Estimates, from a fitted model

For each compound: ML-estimated band gap [eV]; ML-estimated melting point [K]; ML-estimated volume per atom V₀ [Å³/atom]; ML-estimated Debye temperature [K]; ML-estimated coefficient of thermal conductivity [W/(m K)]
K0.08Rb1.92FeSe2O6: 2.68 954 16.5 278 1.65
Be3Bi1.99Pd0.01: 0.25 1120 18.7 229 5.7
PbBr4 [#14]: 2.17 395 36 103 0.50
Rb2GeS2.4O0.6: 3.21 908 28 184 0.62
ZnSe4Br2 [#227]: 2.00 568 29 149 0.88
KSb3Se2O12: 3.94 1121 14.8 299 2.54
CrIO2Sr [#139]: 2.25 1748 19.1 265 2.32
V4BaK2O12: 2.76 1106 16.7 307 1.50
Eu3Bi6RuS14: 0.83 1246 24 207 0.69
AgScSe2: 1.35 1408 22 216 1.08
CuEuNdSe3: 1.71 1468 25 220 1.26
CuK2O2: 1.67 1146 18.2 298 2.49
Ga5GeSn4Se12: 1.57 916 26 199 0.73
Cu3NbS3.61Se0.39: 2.48 1385 20 289 2.97
KBiSeO [P4/nmm]: 1.26 1044 24 192 0.92
CoZn2O3: 3.00 1773 10.8 439 6.9
MoS1.72Se0.28: 1.84 1517 18.1 308 37.2
FeCrSiS5: 1.35 1316 18.5 372 2.03
Ge0.93Sn0.07: 0.54 900 23 340 9.6
Y4AlLaS9: 2.60 1689 22 316 1.10
B0.05Rh1.95O3: 1.53 1647 10.4 483 15.5
K7B12Ga2S20Cl9: 3.59 660 23 221 1.44
NbTmBa2O6 [#225]: 3.80 2720 14.8 445 3.19
Ti0.99Fe0.01O2: 3.16 2070 10.7 761 7.5
Ga1.77Sb0.23Se0.15: 0.77 619 22 245 7.9
Fe0.09Mn0.91S [#225]: 2.19 1617 18.4 340 2.62
RbP2Ag5O8: 2.66 1040 14.7 222 0.81
NiBaSe2 [#129]: 0.49 1458 24 238 1.21
NaPr3(NbO3)4: 1.69 2026 13.0 457 3.23
Pd6Zn3Ho3Cs7Se17: 1.54 1271 29 164 0.61
Ag0.14Li0.21Bi0.55I2: 1.69 635 39 111 0.292
Cu2S0.3W0.7O4: 2.37 1028 12.9 262 1.08